Neural-network predictions for known or invented materials.

compound & symmetry & case & functional & remark & result \\
\hline
GeLaO₄Pt & P4₂/mmc & - & ML-r2SCAN & - & resistivity at 300 K 27.0 μΩ cm \\
Zn3ZrS5 & Pmma & - & ML-r2SCAN & - & mean linear thermal expansion at 300 K 8.6 ppm/K \\
amorphous Ge₀.₄₉In₀.₃₁Se₀.₂ & - & - & ML-r²SCAN with HSE06's shift & a learned potential made the glass; this method failed a lab check & predicted Tauc gap 0.31 eV \\
ZnF₂ (110)/Ta (110) interface & - & - & ML-r²SCAN+rVV10 with HSE06 band edges & - & electron barrier 1.39 eV \\
Mo₂C (110)/Ru (0001) interface & - & - & ML-r²SCAN+rVV10 & this method failed a lab check & work of separation 4.70 J/m² \\
BaCoGe₂ & Amm2 & - & ML-r2SCAN & - & resistivity at 300 K 84 μΩ cm \\
amorphous silicon titanium oxynitride (Si₀.₈₄Ti₀.₁₆O₀.₈N₀.₈) & - & - & ML-r2SCAN & a learned potential made the glass & static dielectric constant 8.3 \\
Sc₂Se₅Si & Fddd & (100) face & ML-r²SCAN+rVV10 & - & ionization potential 5.94 eV \\